Surrogate-model predictions

Compound & Functional & Remark & Result \\
\hline
η′-Cu6Sn5(001)/cubic aluminum antimonide (110) interface & ML-r²SCAN+rVV10 & this method failed a lab check: work of separation & separation work 1.23 J/m² \\
tetragonal barium triselenide (001)/tetragonal NiSi3P4(100) interface & ML-r²SCAN+rVV10 & - & separation work 0.88 J/m² \\
orthorhombic YGe3(021)/rhombohedral diyttrium carbide (0001) interface & ML-r²SCAN+rVV10 & - & separation work 2.46 J/m² \\
cubic indium antimonide (110)/orthorhombic yttrium fluoride (111) interface & ML-r²SCAN+rVV10 & - & separation work 0.46 J/m² \\
tetragonal silver gallium sulfide (101)/cubic rubidium telluride (110) interface & ML-r²SCAN+rVV10 & - & separation work 0.58 J/m² \\
hexagonal Nb3Te4(10-10)/cubic TiIr3(100) interface & ML-r²SCAN+rVV10 & - & separation work 2.49 J/m² \\
B2 TiRe(100)/orthorhombic indium oxyfluoride (100) interface & ML-r²SCAN+rVV10 & this method failed a lab check: work of separation & separation work 2.95 J/m² \\
lanthanum(111) on lithium oxide (110) & ML-r²SCAN+rVV10 & this method failed a lab check: a work of adhesion's change between two substrates & ideal work of separation (W_sep) 1.08 J/m² \\
Fm-3m Na2O(110) on R-3m Sr3V2O8(01-12) & ML-r²SCAN+rVV10 & - & separation work 1.11 J/m² \\
orthorhombic barium hydride (001)/orthorhombic Rb2P3(111) interface & ML-r²SCAN+rVV10 & - & separation work 0.51 J/m² \\
cubic HfRu(100)/cubic cobalt disilicide (111) interface & ML-r²SCAN+rVV10 & - & separation work 4.7 J/m² \\
monoclinic Pt3Si(11-1)/cubic TaIr3(110) interface & ML-r²SCAN+rVV10 & - & separation work 4.83 J/m² \\
orthorhombic yttrium monosilicide (010)/orthorhombic thorium disulfide (001) interface & ML-r²SCAN+rVV10 & this method failed a lab check: work of separation & separation work 1.46 J/m² \\
cubic scandium trialuminide (111)/L12 NbIr3(110) interface & ML-r²SCAN+rVV10 & - & separation work 4.81 J/m² \\
tetragonal Nb21S8(100)/monoclinic tantalum diarsenide (20-1) interface & ML-r²SCAN+rVV10 & - & separation work 2.69 J/m² \\
cubic strontium titanate (100)/tetragonal manganese dioxide (101) interface & ML-r²SCAN+rVV10 & - & separation work 1.37 J/m² \\
hexagonal Zr3Al3C5(0001)/B2 YAg(111) interface & ML-r²SCAN+rVV10 & - & separation work 2.37 J/m² \\
hexagonal manganese bismuth (10-10)/cubic zinc diselenide (100) interface & ML-r²SCAN+rVV10 & this method failed a lab check: work of separation & separation work 1.16 J/m² \\
tetragonal PaAs2(001)/tetragonal palladium sulfide (001) interface & ML-r²SCAN+rVV10 & this method failed a lab check: work of separation & separation work 1.66 J/m² \\
I41/amd MoB(001) on Immm Na2PtO2(011) & ML-r²SCAN+rVV10 & this method failed a lab check: work of separation & separation work 0.88 J/m² \\
tetragonal NbPd3(112)/cubic lead titanate (110) interface & ML-r²SCAN+rVV10 & this method failed a lab check: work of separation & separation work 2.41 J/m² \\
Fd-3m ScNi2(100) on Fd-3m Y2Ti2O7(100) & ML-r²SCAN+rVV10 & this method failed a lab check: work of separation & separation work 2.7 J/m² \\
Pm-3m YbHg(100) on P63mc AlN(11-20) & ML-r²SCAN+rVV10 & this method failed a lab check: work of separation & separation work 2.08 J/m² \\
trigonal Ni2In3(01-11)/α-MoGe2(001) interface & ML-r²SCAN+rVV10 & - & separation work 2.59 J/m² \\